Within ML-r²SCAN, Mg3PbFr4F12 (R-3m) is found to have a hole eff. mass of 6.8 m0. Within ML-r2SCAN+rVV10, PbSn3Se4 (P21/m) is found to have a hole eff. mass of 0.37 m0. Within ML-r²SCAN, Na8ZrO6 (R-3) is found to have a hole eff. mass of 11.8 m0. Within ML-r2SCAN+rVV10, MgF2·H2O (Pnma) is found to have a hole eff. mass of 6.2 m0. Sr2LaYAl2S8 (Cm) was studied in ML-HSE06 with spin-orbit coupling where it matters, averaged at 300 K, over all directions, where its avg. mh* at the HSE06 level equals 1.23 m0. Bi2PbSe2S2 (R-3m) was studied in ML-r2SCAN+rVV10, where its hole eff. mass equals 0.35 m0. CH7ICuP2O6 (Pnma) was studied in ML-r2SCAN+rVV10, where its hole eff. mass equals 4.5 m0. Ni2MoO2(AsO4)2 (C2/m) was studied in ML-r2SCAN+U, where its hole eff. mass equals 4.9 m0.